{"formula": "Pt(111) on Ti-ended CaTiO3(010) (orthorhombic perovskite structure)", "xc": "ML-r²SCAN+rVV10", "remark": "this method failed a lab check", "work of separation W_sep [J m⁻²]": 1.31}
{"formula": "ordered Cs1.5K0.5NaAs", "sg": "#156", "xc": "ML-hybrid DFT (HSE06)", "estimated energy band gap [eV]": 0.76}
{"formula": "perovskite calcium ruthenium trioxide", "xc": "ML-hybrid DFT (HSE06)", "high-frequency dielectric constant": 8.1}
{"formula": "FeSiSbSeS2", "sg": "#2", "case": "As at the Se position (AsSe)", "xc": "an ML model of the study of a defect (r²SCAN+rVV10, against HSE06's band edges, with one trapped carrier's self-interaction removed)", "remark": "further charges may be stable", "formation energy of the defect with the Fermi level at mid-gap, under growth conditions that favour it [eV]": 0.71}
{"formula": "Y2Rh4ZnGe3", "sg": "#115", "xc": "ML-DFT (r2SCAN)", "bare plasma frequency ωpl [eV]": 3.96}
{"formula": "amorphous Nb0.48Si0.38Sr0.14O2.1", "xc": "ML-DFT (r2SCAN)", "remark": "a learned potential made the glass", "static relative permittivity": 11.8}
{"formula": "ScTiSnN", "sg": "#186", "xc": "ML-DFT (r2SCAN)", "heat of formation [eV per atom]": -1.29}
{"formula": "Au(111) on TiSi2(010) (C54 structure)", "xc": "ML-r²SCAN+rVV10", "remark": "this method failed a lab check", "work of separation W_sep [J m⁻²]": 2.61}
{"formula": "Nb2Cu", "sg": "#139", "xc": "ML-DFT (r2SCAN)", "resistivity ρ at 300 K [micro-ohm cm]": 22.5}
{"formula": "Fe(HSeO3)(SeO3)", "sg": "#36", "xc": "ML-hybrid DFT (HSE06)", "high-frequency dielectric constant": 3.49}
{"formula": "AgZn2YTe4", "sg": "#121", "case": "Y-on-Zn antisite (YZn), in the growth environment that most promotes this defect", "xc": "ML-r²SCAN+rVV10 with HSE06 band edges", "remark": "further charges may be stable", "defect formation energy at mid-gap [eV]": 1.44}
{"formula": "C6H4P4N2F8", "sg": "#2", "xc": "ML-DFT (r2SCAN)", "remark": "without LO-TO splitting", "ω_max(Γ) [1/cm]": 2870}
{"formula": "interface of β-AlIn0.25Ga0.75O3 with β-Al0.5In0.25Ga1.25O3, coherently strained to (001)-oriented β-AlIn0.25Ga0.75O3", "xc": "an ML model of a dielectric-dependent hybrid with spin–orbit coupling", "remark": "this method failed a lab check", "band offset VBM(β-AlIn0.25Ga0.75O3) − VBM(β-Al0.5In0.25Ga1.25O3) [eV]": -0.20}
{"formula": "PrAg8Al4", "sg": "I4/mmm", "xc": "ML-DFT (r2SCAN)", "bare plasma frequency ωpl [eV]": 4.60}
{"formula": "amorphous Li0.48As0.2Te0.09Se0.23", "xc": "ML-DFT (r2SCAN)", "remark": "a learned potential made the glass", "static relative permittivity": 13.5}
{"formula": "Ca3Mn2O8", "sg": "R-3m", "case": "Ca and Mn on each other's sites, charge: 0", "xc": "ML-r²SCAN+U", "defect formation energy E_form of a closely spaced antisite pair [eV]": 5.11}